# ML estimates for possibly hypothetical materials (not simulated directly)

Calculations on RaSr₃Sn₂ (#26) with ML-DD-r2SCANH with spin-orbit coupling yield an estimated band gap of 0.55 eV.
Calculations on non-crystalline 90.5Nb₂O₅·9.5HfO₂ with ML-r2SCAN+rVV10 (remark: a learned potential made the glass) yield a density of 4.31 g/cm³.
Calculations on the TiGa₃/GaN(0001) metal-semiconductor junction with ML-r2SCAN yield an interface energy of 0.66 J/m².
With ML-r2SCAN, we obtain for Y₂Ti₁₂Al₄GaMo₄Pt₅ (#156) a shear modulus of 72 GPa.
With ML-r2SCAN with HSE06 band edges, we obtain for the NbGa₃/Ge(111) metal-semiconductor junction (remark: this method failed a lab check) an electron barrier of 0.64 eV.
With ML-r2SCAN+U, we obtain for Mn6CoAg3F21 (P42nm) a mean electron effective mass of 4.3 m_e.
With ML-r2SCAN with HSE06 band edges, we obtain for the Zr₅Si₃/AlGaAs₂(001) metal-semiconductor junction (remark: this method failed a lab check) an electron barrier of 0.82 eV.
Calculations on amorphous Ge45Al33Ta17La5 oxide with ML-HSE06 (remark: a learned potential made the glass) yield an estimated gap with tail states of 4.95 eV.
With ML-r2SCAN, we obtain for LiPaF₆ (#148) (remark: without LO-TO splitting) a highest zone-center phonon frequency of 611 cm-1.
With ML-r2SCAN+rVV10, we obtain for a two-layer ScAgP₂S₆ slab (remark: this method failed a lab check) a work of separation of 0.242 J/m².
With ML-HSE06, we obtain for K₃SiH₃Se₂ (#108) an estimated band gap of 3.95 eV.
With ML-r2SCAN, we obtain for the (110) surface of YCo (Pm-3m) a work function of 3.52 eV.
Calculations on P63/mmc MoS2(0001) on Cmce P(010) with ML-r2SCAN+rVV10 with HSE06 band edges yield a valence offset (film less substrate) of -0.99 eV.
With ML-r2SCAN, we obtain for Sr₃GeO₅ (#140) a mean electron effective mass of 0.41 m_e.
Calculations on the CrP₂/β-Ga₂O₃(100) metal-semiconductor junction with ML-r2SCAN yield an interface energy of 1.72 J/m².
Calculations on amorphous Ge32Te23S21Se24 with ML-r2SCAN+rVV10 (remark: a learned potential made the glass) yield a Young's modulus of 18.7 GPa.
With ML-r2SCAN+rVV10, we obtain for a (001) slab of AlGe₂Te (#123) a work function of 4.64 eV.
With ML-r2SCAN, we obtain for ZrAg on ZnS(110) an interface energy of -0.73 J/m².
Calculations on NiSe2O6F2 (P-3) (at 300 K) with ML-r2SCAN+U+rVV10 yield an isotopically pure lattice thermal conductivity of 2.78 W/(m K).
With ML-r2SCAN, we obtain for La₆Zn₉In₁₀ (#131) a plasma frequency of 2.98 eV.
With ML-HSEsol, we obtain for Ga₄SnSb₂Te (#121) an estimated band gap of 0.75 eV.
With ML-HSE06, we obtain for Na2GeTeS2 (Cmc21) an estimated band gap of 2.61 eV.
With an ML model of the study of adsorption in HSE06+D4 (starting from r2SCAN's structures), we obtain for the (1-11) surface of Rh8GeSi7 (P-1) an adsorption energy of H by HSE06+D4 of -0.53 eV.
Calculations on Ba(NH₃)₂(BH₄)₂ (#30) with ML-r2SCAN+rVV10 yield a mean electron effective mass of 1.06 m_e.